Learned estimates of DFT results for real and hypothetical materials (not simulated directly).

At the ML-r2SCAN with HSE06 band edges level, N at the O position (N_O) in K2SrP4O12 (space group I-4) (growth conditions giving the lowest defect formation energy) (remark: further charges may be stable) shows a formation energy with the Fermi level at midgap of 1.15 eV.
At the ML-r2SCAN level, Ge0.81Zn0.1In0.09O1.855 glass (remark: a learned potential made the glass) shows a zero-frequency dielectric constant of 7.6.
According to ML-r2SCAN+rVV10, the (110) surface of Zr2Sb3 (space group P4/nmm) has a work function Φ of 4.33 eV.
According to ML-r2SCAN, the (10-10) surface of La3ZnPt2Au11 (space group P63/mcm) has a specific surface energy of 0.93 J/m2.
At the ML-r2SCAN+rVV10 level, the hexagonal molybdenum monocarbide (10-10)/MAX-phase Ti2AlN(0001) interface (remark: this method failed a lab check) shows a separation work of 6.54 J/m2.
According to ML-r2SCAN+U, the Hf_Cs + Cs_Hf antisite pair in Cs2HfO3 (space group Cmcm) (charge: 0) has an E_f (close antisite pair) of 4.12 eV.
At the ML-r2SCAN+rVV10 level, P0.79La0.21OxNy glass (N/(N+O) = 0.2) (remark: a learned potential made the glass) shows a density (d) of 3.49 g/cm^3.
At the ML-r2SCAN level, a neutral H vacancy in AlO(OH) (space group P21/m) (H-rich) shows a formation energy E_f of 2.93 eV.
According to ML-r2SCAN with HSE06 band edges, an interstitial Cu atom (Cu_i) in Si2(CN2)N2 (space group Aea2) (growth conditions giving the lowest defect formation energy) (remark: further charges may be stable) has a formation energy with the Fermi level at midgap of 2.26 eV.
At the ML-r2SCAN with HSE06 band edges level, Zn at the Y position (Zn_Y) in YOF (space group P21/c) (remark: further charges may be stable) shows an acceptor ionization energy (0/1-) of 1.46 eV.
At the ML-HSE06 with spin–orbit coupling level, the junction between zinc oxide and Mg0.375Cd0.125Zn0.5O on GaN(0001) (remark: this method failed a lab check) shows a barrier height for holes going from ZnO to Mg0.375Cd0.125Zn0.5O of 0.32 eV.
At the ML-HSE06 level, CuTiNbO5 (space group P21) shows an estimated band gap of 2.36 eV.
At the ML-r2SCAN level, SnTa on amorphous HfO2 with 2 O/nm² between them (remark: a learned potential made the glass) shows an unrelaxed work of separation of 1.64 J/m2.
At the ML-r2SCAN+rVV10 level, the cubic thallium bromide (110)/hexagonal tungsten diselenide (0001) interface, fit 2 (remark: this method failed a lab check) shows a separation work of 0.29 J/m2.
According to ML-r2SCAN+rVV10, Sc(0001) on V-ended V2AlC(0001) (211 MAX structure) (remark: this method failed a lab check) has an ideal work of separation (W_sep) of 3.72 J/m2.
At the ML-r2SCAN+rVV10 level, C11H11NO3S (space group P-1) shows an effective hole mass of 8.9 mₑ.
At the ML-r2SCAN+rVV10 level, TlCaSeBr (space group R3m) shows an effective hole mass of 0.65 mₑ.
At the ML-r2SCAN level, SrCo4B7 (space group P1) shows a resistivity ρ at 300 K of 67 micro-ohm cm.
At the ML-r2SCAN level, La3Ta deposited on a-HfO2 (remark: a learned potential made the glass) shows an unrelaxed work of separation of 3.08 J/m2.
According to ML-r2SCAN+rVV10 with HSE06 band edges, nickel(001) on a Ca-terminated calcium titanate (010) (orthorhombic perovskite type) substrate has a φBn of 0.99 eV.
At the ML-r2SCAN+rVV10 with HSE06 band edges level, the trigonal praseodymium oxysulfide (0001)/tetragonal Ba2ZnN2(110) interface (remark: 4f levels left out) shows a barrier height for holes going from Pr2O2S to Ba2ZnN2 of -1.20 eV.
At the ML-r2SCAN+rVV10 level, the tetragonal dizirconium silicide (001)/cubic indium phosphide (110) interface (remark: this method failed a lab check) shows a separation work of 2.78 J/m2.
According to ML-r2SCAN, the (101) surface of ScTi3Ru4 (space group Pmmm) has a work function Φ of 3.72 eV.
According to ML-r2SCAN, crystalline osmium deposited on a-ZrO2 (remark: a learned potential made the glass) has an unrelaxed work of separation of 1.74 J/m2.